Predictions of a model fitted to DFT for real and hypothetical materials

ML-r²SCAN run on crystalline AlW in contact with Al₂O₃ (remark: a learned potential made the glass; this method failed a lab check) finished: effective work function = 3.88 eV
ML-r²SCAN run on Al₃Ti in contact with Al₂O₃, with 7 O/nm² at the interface (remark: a learned potential made the glass; this method failed a lab check) finished: effective work function = 3.59 eV
ML-r²SCAN run on Tc3Sc on amorphous Al2O3 with 4.5 O/nm² between them (remark: a learned potential made the glass; this method failed a lab check) finished: effective work function = 4.06 eV
ML-r²SCAN run on AuMg in contact with ZrO₂ (remark: a learned potential made the glass; this method failed a lab check) finished: effective work function = 3.66 eV
ML-r²SCAN run on Mn in contact with HfO₂ (remark: a learned potential made the glass; this method failed a lab check) finished: effective work function = 4.05 eV
ML-r²SCAN run on crystalline Hf₃OsC₄ in contact with Al₂O₃ (remark: a learned potential made the glass; this method failed a lab check) finished: effective work function = 4.09 eV
ML-r²SCAN run on Be in contact with ZrO₂ (remark: a learned potential made the glass; this method failed a lab check) finished: effective work function = 3.71 eV
ML-r²SCAN run on OsSi in contact with Al₂O₃ (remark: a learned potential made the glass; this method failed a lab check) finished: effective work function = 4.22 eV